Predictions of a model fitted to DFT (not first-principles results):

ML-DFT (r2SCAN) run on Y₃RhC₄ (P3̄1m, trigonal) finished: enthalpy of formation = -0.5 eV atom⁻¹
ML-DFT (r2SCAN) run on Hf₂GeO₆ (C2/c, monoclinic) finished: enthalpy of formation = -3.1 eV atom⁻¹
ML-DFT (r2SCAN) run on BaCaSiHg₂O₆ (P1̄, triclinic) finished: enthalpy of formation = -2.2 eV atom⁻¹
ML-DFT (r2SCAN) run on Li₂Si₂O₅ (P2₁/c, monoclinic) finished: enthalpy of formation = -2.8 eV atom⁻¹